About these data: all values are estimated by a machine-learned model of the named method and are neither calculated nor measured. Some random noise has been added.

Modelling the Ir2Si/Ge(110) heterointerface hosting the B interstitial (remark: an idealized interface) with ML-predicted r2SCAN, one finds that the best-site segregation energy (interface minus semiconductor interior) is -3.7 eV.
In this work, the segregation energy (best interface site versus semiconductor bulk, negative values favour pile-up) for the P_Si substitutional defect at the interface of alpha-FeSi2 on Si(001) (remark: an idealized interface) at the ML-predicted r2SCAN level is -0.6 eV.
Question: For a substitutional Sb atom sitting between the VSi2 (CrSi2 type) film and the Ge(111) surface (remark: an idealized interface), what is the segregation energy (best interface site versus semiconductor bulk, negative values favour pile-up) in ML-predicted r2SCAN? Answer: about -1.2 eV.
We consider a single Li interstitial sitting between the Ti5Si3 (Mn5Si3 type) film and the Ge(110) surface (remark: an idealized interface), for which the ML-predicted r2SCAN dopant segregation energy is -0.9 eV.
Applied to As on the Si sublattice sitting between the VPt2 film and the Si(110) surface (remark: an idealized interface), ML-predicted r2SCAN gives the dopant segregation energy (positive if the dopant prefers the semiconductor interior to every interface site) as -0.93 eV.
The segregation energy per atom (most stable interface position minus a position inside the semiconductor) obtained with ML-predicted r2SCAN for the Yb/Si(111) interface with the H interstitial (remark: an idealized interface) is -1.4 eV.
[ML-predicted r2SCAN] The best-site segregation energy (interface minus semiconductor interior) for As on the Si sublattice placed at the HfGe2 (C49)-on-Si(001) interface (remark: an idealized interface) is -0.77 eV.
The ML-predicted r2SCAN number for the dopant segregation energy (positive if the dopant prefers the semiconductor interior to every interface site) of Sb substituting for Ge located at the Ge(001)/Cr boundary (remark: an idealized interface) is about -1.4 eV.
When the Co interstitial at an interface site in the ScPd3 (relaxed from COD 1523568)/Ge(111) stack (remark: an idealized interface) is treated with ML-predicted r2SCAN, the segregation energy per dopant atom is -1.7 eV.
Note that the ML-predicted r2SCAN dopant segregation energy (positive if the dopant prefers the semiconductor interior to every interface site) for the Sb_Si substitutional defect at the boundary between SiGe3(001) and a film of amorphous ZrO1.71N0.19 (remark: an idealized interface; a learned potential made the glass) is -0.50 eV.
For the bulk-to-interface transfer energy (dopant energy at the best interface site minus that in the semiconductor) of an interstitial Hf atom sitting between the Ti2Ga3 film and the Si(111) surface (remark: an idealized interface), ML-predicted r2SCAN yields -1.9 eV.
The ML-predicted r2SCAN prediction for the best-site segregation energy (interface minus semiconductor interior) of the Mn interstitial where Ni3Si meets SiGe(001) (remark: an idealized interface) is about -2.7 eV.
Question: For the S-on-Si substitution where HfNi2Si2 (relaxed from COD 1539240) meets Si(111) (remark: an idealized interface), what is the best-site segregation energy (interface minus semiconductor interior) in ML-predicted r2SCAN? Answer: -2.4 eV.
